Surrogate-model predictions for possibly hypothetical materials (not first-principles results)

HfNi2Si2/β-Ga2O3(-201) contact by ML-r²SCAN with HSE06 band edges (remark: this method failed a lab check) → Ec − EF at the interface -0.22 eV
Ta2B/AlN(000-1) contact by ML-r²SCAN with HSE06 band edges (remark: this method failed a lab check) → Ec − EF at the interface 1.93 eV
ScIn3/F-terminated diamond(001) contact by ML-r²SCAN with HSE06 band edges (remark: this method failed a lab check) → Ec − EF at the interface 0.65 eV
Ni5Ga3/Cd2SeTe(110) contact by ML-r²SCAN with HSE06 band edges (remark: this method failed a lab check) → Ec − EF at the interface -0.12 eV
RuAl on Si(110), with segregated Zn by ML-r²SCAN with HSE06 band edges (remark: this method failed a lab check) → Ec − EF at the interface 0.66 eV
Pt5Ga3/InGaAs2(001) contact by ML-r²SCAN with HSE06 band edges (remark: this method failed a lab check) → Ec − EF at the interface 0.03 eV
Yb3Ge5/AlGaAs2(110) contact by ML-r²SCAN with HSE06 band edges (remark: this method failed a lab check) → Ec − EF at the interface 0.80 eV
NiAs2/Ge(110) contact by ML-r²SCAN with HSE06 band edges (remark: this method failed a lab check) → Ec − EF at the interface 0.59 eV
WIr on CdZnTe2(110) by ML-r²SCAN with HSE06 band edges (remark: this method failed a lab check) → Ec − EF at the interface 0.44 eV
Ca5Sb3/3C-SiC(001) contact by ML-r²SCAN with HSE06 band edges (remark: this method failed a lab check) → Ec − EF at the interface 0.39 eV
Er/AlN(0001) contact by ML-r²SCAN with HSE06 band edges (remark: this method failed a lab check; 4f levels left out) → Ec − EF at the interface 2.15 eV
WNi4/AlP(110) contact by ML-r²SCAN with HSE06 band edges (remark: this method failed a lab check) → Ec − EF at the interface 0.76 eV
AuCu3/Ge(110) contact by ML-r²SCAN with HSE06 band edges (remark: this method failed a lab check) → Ec − EF at the interface 0.59 eV
NiP on GaP(110) by ML-r²SCAN with HSE06 band edges (remark: this method failed a lab check) → Ec − EF at the interface 1.28 eV
NbNi3/Si(111) contact, with La segregated at the interface by ML-r²SCAN with HSE06 band edges (remark: this method failed a lab check) → Ec − EF at the interface 0.40 eV
Rh2Si/β-Ga2O3(100) contact by ML-r²SCAN with HSE06 band edges (remark: this method failed a lab check) → Ec − EF at the interface 0.55 eV